Predictions of a model fitted to DFT for materials that may not exist (not calculations).

the GaSb₀.₂₅As₀.₇₅/AlP₀.₅As₀.₅ interface on a (110) GaAs substrate was studied in ML-HSE06 with spin–orbit coupling (remark: this method failed a lab check), where its band offset VBM(GaAs₀.₇₅Sb₀.₂₅) − VBM(AlAs₀.₅P₀.₅) equals 1.17 eV. the Ge₀.₅Si₀.₅/Ge₀.₀₆₂₅Si₀.₉₃₇₅ interface on a (001) Si₀.₅Ge₀.₅ substrate was studied in ML-HSE06 with spin–orbit coupling (remark: this method failed a lab check), where its band offset VBM(Si₀.₅Ge₀.₅) − VBM(Si₀.₉₃₇₅Ge₀.₀₆₂₅) equals 0.23 eV. Within ML-HSE06 with spin–orbit coupling, the In₀.₉₃₇₅Al₀.₀₆₂₅As₀.₈₇₅Sb₀.₁₂₅/Al₀.₅₆₂₅In₀.₄₃₇₅As interface on a (001) InP substrate (remark: this method failed a lab check) is found to have a band offset VBM(In₀.₉₃₇₅Al₀.₀₆₂₅As₀.₈₇₅Sb₀.₁₂₅) − VBM(In₀.₄₃₇₅Al₀.₅₆₂₅As) of 0.57 eV. GaSb/In0.25Al0.375Ga0.375As0.25Sb0.75 on GaSb(001) was studied in ML-HSE06 with spin–orbit coupling (remark: this method failed a lab check), where its band offset VBM(GaSb) − VBM(In₀.₂₅Al₀.₃₇₅Ga₀.₃₇₅As₀.₂₅Sb₀.₇₅) equals 0.26 eV.